Surrogate-model predictions for real and hypothetical materials (not calculations):

ML-r²SCAN run on GdZnGa (#186) finished: elastic constant C13 = 43 GPa
ML-r²SCAN+U run on Sr7CoIn6F34 (#12) finished: elastic constant C13 = 50 GPa
ML-r²SCAN+rVV10 run on Ba6Na2TiZn6Pb3S18 (#140) finished: elastic constant C13 = 31 GPa
ML-r²SCAN run on Pb3O2(AsO4) (#36) finished: elastic constant C13 = 29 GPa
ML-r²SCAN+U run on CaPrAlO4 (#107) finished: elastic constant C13 = 109 GPa
ML-r²SCAN run on Ti3ZnCAs (P-3m1) finished: elastic constant C13 = 68 GPa
ML-r²SCAN run on Zr8Ga (#139) finished: elastic constant C13 = 80 GPa
ML-r²SCAN run on Mg8Zn6Fe15P12Pd7 (#115) finished: elastic constant C13 = 83 GPa
ML-r²SCAN run on ordered Ba0.125Ca0.875Pt2 (#156) finished: elastic constant C13 = 87 GPa
ML-r²SCAN run on Cr3AlB8 (P6/mmm) finished: elastic constant C13 = 69 GPa
ML-r²SCAN run on Sr3MoTe5 (Pma2) finished: elastic constant C13 = 20 GPa
ML-r²SCAN+rVV10 run on Mg5Te8 (#12) finished: elastic constant C13 = 23 GPa